Estimates, from a fitted model

Columns: ML-estimated thermal conductivity κ [W m⁻¹ K⁻¹]; ML-estimated Debye θ [K]; ML-estimated average volume per atom [Å³ per atom]; ML-estimated formation enthalpy [eV/atom]
Na0.94Ti0.41Ni0.59O2, 3.63, 540, 10.73, -2.21
K3VSe4, 0.87, 160, 31.2, -1.14
Li3AgSe2, 1.77, 270, 19.07, -1.10
CoAlO3, 11.4, 740, 8.56, -2.36
KSr2TiSi2O8F, 1.50, 470, 13.86, -3.28
CuCo0.27Si1.73S4, 1.98, 330, 19.94, -0.70
Ti0.9566Zr0.0503S2, 5.1, 330, 19.35, -1.46
KYTi2O6, 2.86, 590, 11.85, -3.35
ZnSnAs1.11P0.89 (I-42d), 3.70, 310, 23.8, -0.28
Li2Cd, 56, 240, 18.93, -0.20
Cu3TeS4, 1.85, 270, 19.14, -0.21
GdH9C9Cl4, 2.27, 240, 13.38, -0.37
cubic BiHfNi (F-43m), 13.0, 230, 19.38, -0.41
Ag2SrSiSe4, 0.499, 180, 24.7, -0.85
Mg(RhAs2)2, 4.86, 310, 18.15, -0.51
As0.97P0.03Ru, 4.36, 360, 15.12, -0.34
trigonal Ca3TiBe2Ge2As6S20 (P-3c1), 0.99, 270, 22.4, -0.81
RbBe2CuI7, 0.66, 120, 35.9, -0.82
Lu3O12Yb5, 4.64, 390, 13.88, -3.83
Zr(CrO4)2, 3.86, 370, 14.56, -2.19
cubic Ba0.99Ca0.01O (Fm-3m), 1.87, 290, 21.2, -2.86
YCoSO6, 3.79, 480, 11.72, -2.23
Hf3GeO8, 4.01, 460, 10.75, -3.38
Gd2Hf2S7, 1.01, 290, 21.5, -2.05